Estimates, from a fitted model

Columns: ML-estimated bulk modulus [GPa]; ML-estimated thermal conductivity κ [W/mK]; ML-estimated hardness [GPa]; ML-estimated Debye temperature [K]; ML-estimated mean atomic volume [Å³/atom]
Cs2Sr3H8 = 21 2.22 1.77 236 21
CsSb3 = 12 0.89 1.26 120 43
Al2Na2 = 32 12.5 1.49 331 23
Ca2IrNbO6 = 180 3.12 10.7 462 11.7
Hf5Sb3 = 110 4.14 4.70 212 22
NaBaMg2F7 (Fd-3m) = 69 2.03 2.70 421 12.9
Li5Ti5O17 = 100 3.45 4.25 608 9.7
Ti2Fe2O7 = 200 5.8 8.4 608 10.6